{"compound": "amorphous Ge–Mg–O–N (24.7 at.% Ge, 18.6 at.% Mg, 34 at.% O and 22.7 at.% N)", "method": "an ML model of a learned potential", "ρ [g/cm3]": 3.63}
{"compound": "Y4TaTi4SiW2", "space_group": "R3m", "system": "neutral Y vacancy, Y-rich", "method": "ML-r²SCAN", "defect formation energy [eV]": 2.29}
{"compound": "strontium indium sulfide", "space_group": "I4̄2d", "method": "ML-r²SCAN", "B0 [GPa]": 38.5}
{"compound": "CsRbTl₂F₈", "space_group": "P2₁2₁2₁", "method": "ML-r2SCAN and r2SCAN+rVV10", "ion-clamped dielectric constant": 2.49}
{"compound": "RbAgTcCl₆", "space_group": "P3̄1c", "method": "ML-HSE", "estimated energy gap [eV]": 2.74}
{"compound": "Er3CrS6", "space_group": "Pnnm", "method": "ML-r2SCAN+rVV10", "hole effective mass [m_e]": 0.81}
{"compound": "Sr₂TiSnSi₂O₁₀", "space_group": "Pna2₁", "method": "ML-HSE", "static dielectric constant κ": 13.9}
{"compound": "Ag₆AuIn", "space_group": "P6̄m2", "method": "ML-r²SCAN", "estimated energy gap [eV]": 0.00}
{"compound": "CaHfTa₂O₈", "space_group": "C2/c", "method": "ML-HSE", "remark": "without LO-TO splitting", "ω_max(Γ) [cm^-1]": 875}
{"compound": "Ti₃Zn₃CuO₁₀", "space_group": "I4̄2m", "method": "ML-r2SCAN+U", "heat of formation [eV atom⁻¹]": -2.44}
{"compound": "amorphous GeTeSe (atomic ratio Ge:Te:Se = 34:12:54)", "method": "ML-r2SCAN+rVV10", "remark": "a learned potential made the glass", "modulus of elasticity in tension [GPa]": 18.7}
{"compound": "amorphous Si–Ta–In–Zn–O (14.5 at.% Si, 9 at.% Ta, 6.5 at.% In, 4.5 at.% Zn and 65.6 at.% O)", "method": "ML-r2SCAN+rVV10", "remark": "a learned potential made the glass", "formation energy [eV atom⁻¹]": -2.64}
{"compound": "PbBr₂ (001) on top of AlAs (111)B", "method": "ML-r2SCAN+rVV10 with HSE06 band edges", "band offset VBM(PbBr₂) − VBM(AlAs) [eV]": -1.90}
{"compound": "InSbS", "space_group": "C2/m", "system": "neutral sulfur-site vacancy, S-rich limit", "method": "ML-r²SCAN", "defect formation energy [eV]": 2.45}
{"compound": "Nb₃B₄ (101)/TiAl (101)", "method": "ML-r2SCAN+rVV10", "remark": "this method failed a lab check", "interfacial work of separation [J m-2]": 4.13}
{"compound": "BeAu₂O₃(OH)F", "space_group": "Cmcm", "method": "ML-r2SCAN+rVV10", "B0 [GPa]": 79}